GaSbO4 (gallium antimonate) (R3m); ML-r²SCAN; high-frequency dielectric constant: 3.78
BaRuF6 (R-3m); ML-r²SCAN; estimated energy band gap: 0.61 eV